Properties predicted by machine learning for possibly hypothetical materials (not simulated directly)

formula  symmetry  method  remark  result
Y7Ta6Ni22Os  P3m1  ML-r2SCAN  -  spin polarisation at Fermi level -1 %
TiW2O8  P-3m1  ML-r2SCAN+rVV10 and r2SCAN  -  strongest infrared line's intensity 10023 km/mol
LaY2Mg3P6Pd15  Pmm2  ML-r2SCAN  -  least unscreened plasma energy over polarisations 1.65 eV
Rb6Ca2MgZn6O12  C2/m  ML-r2SCAN  -  electron density of states mass 0.39 m_e
K2BaCeO4  Imma  ML-r2SCAN+rVV10 shifted to the HSE06 gap  -  onset of direct absorption at 1 per μm 4.20 eV
Pd2Cd5  Pbam  ML-r2SCAN  -  elastic constant (C12) 77 GPa
Hf4Zr2Ta2Pd4Ru3  P42mc  ML-r2SCAN  -  states at the Fermi level 0.549 per eV per atom
Zr2In9Ga4Au23  P-6  ML-r2SCAN  -  permittivity at 633 nm (ε1) -16.5
Rb2SrHfO4  P2/c  ML-r2SCAN+SOC  -  conduction spin splitting coefficient α 0.0000 eV Å
LiZnAsO4  R3  ML-r2SCAN  -  estimated least direct gap slope with log volume -2.56 eV
VFeMo2W2O16  C2  ML-r2SCAN  -  hole density of states mass 9.8 m_e
L12 ScRh3 (100) deposited on rhombohedral ZnTiO3 (10-14)  -  ML-r2SCAN+rVV10 with HSE06 band edges  this method failed a lab check  hole barrier 3.68 eV
Cr2Ta2Se11  R-3m  ML-r2SCAN+rVV10  -  density 6.56 g/cm³
NiMnGa2O6  P2_1/c  ML-r2SCAN+U  -  zero point energy 73.2 meV/atom
Al15Ga3AgSn5  P-62m  ML-r2SCAN  -  permittivity at 633 nm (ε2) 33.3
Ag2Pd4Zn9  P-3m1  ML-r2SCAN  -  cohesive energy with spin-orbit coupling 2.67 eV/atom
Y2ScAlO6  P2_1/c  ML-r2SCAN+SOC  -  valence spin splitting 0.00 meV
B2N18O4F12  P2_1/c  ML-r2SCAN  -  net moment 0.000 μB/atom
YCo2AgAl2  Cmmm  ML-r2SCAN  -  resistivity times mean free path along worst axis 31.1 ×10⁻¹⁶ Ω m²
GeRe2O6  P4_2/mnm  ML-r2SCAN+U  -  magnon bandwidth 199 meV
Gd2CI  P6_3/mmc  ML-r2SCAN  -  permittivity at 633 nm (ε2) 5.5
MgAl2Br8  C2/c  ML-r2SCAN+rVV10  -  distance to the next conduction band 0.67 eV
K2HgGeTe4  I-4  ML-r2SCAN  -  net moment 0.000 μB/atom
Ba2InAu3  Pmm2  ML-r2SCAN  -  rms Fermi velocity 5.36 ×10⁵ m/s